Machine-learning estimates, not calculations

According to ML-predicted r2SCAN+rVV10, Pb(100) (Fm-3m) grown on CuBS2(110) (I-42d) (remark: this method failed a lab check: work of separation) has a work of separation of 0.51 J/m².
According to ML-predicted r2SCAN+rVV10, Sb(01-15) (R-3m) grown on SrCaGe(001) (Pnma) (remark: this method failed a lab check: work of separation) has a work of separation of 1 J/m².
At the ML-predicted r2SCAN+rVV10 level, Fm-3m TaN(100) on Pm-3m FeNi3(100) shows a work of separation of 3.46 J/m².
At the ML-predicted r2SCAN+rVV10 level, P63/mmc Co(0001) on R32 Ni3Se2(10-11) shows a work of separation of 2.22 J/m².
According to ML-predicted r2SCAN+rVV10, Ca3VN3(001) (Cmcm) grown on AgGaS2(101) (I-42d) has a work of separation of 1.38 J/m².
According to ML-predicted r2SCAN+rVV10, Cr(100) (Im-3m) grown on RuB2(001) (Pmmn) has a work of separation of 4.52 J/m².
According to ML-predicted r2SCAN+rVV10, PbF2(111) (Fm-3m) grown on HfO2(111) (Fm-3m) has a work of separation of 0.95 J/m².
At the ML-predicted r2SCAN+rVV10 level, Fm-3m NdSe(100) on Cmcm TiSi2(001) shows a work of separation of 1.53 J/m².
According to ML-predicted r2SCAN+rVV10, BaO2H2(001) (P21/c) grown on CdCl2(0001) (R-3m) has a work of separation of 0.3 J/m².
At the ML-predicted r2SCAN+rVV10 level, TbMg(110) (Pm-3m) grown on Nb2C(100) (Pnma) shows a work of separation of 2.86 J/m².
According to ML-predicted r2SCAN+rVV10, ThRh3(100) (Pm-3m) grown on Ba2In2O5(100) (Ima2) (remark: this method failed a lab check: work of separation) has a work of separation of 2.35 J/m².
According to ML-predicted r2SCAN+rVV10, ZrO2(111) (Fm-3m) grown on AlF3(0001) (R-3c) has a work of separation of 1.14 J/m².